Estimated by a model fitted to DFT

tetragonal In(001)/tetragonal Mn<sub>2</sub>Au(110) junction by ML-r²SCAN+rVV10 → work of separation (WoS) 1.68 J/m^2
hexagonal SrPd<sub>5</sub>(11-21)/cubic Ir(111) junction by ML-r²SCAN+rVV10 → work of separation (WoS) 3.55 J/m^2
tetragonal Ir<sub>3</sub>Si(101)/hexagonal NbAu<sub>2</sub>(10-10) junction by ML-r²SCAN+rVV10 → work of separation (WoS) 5.6 J/m^2
cubic Pt(110)/tetragonal InGaAs<sub>2</sub>(112) [zincblende (110)] junction by ML-r²SCAN+rVV10 (remark: this method failed a lab check: work of separation) → work of separation (WoS) 3.03 J/m^2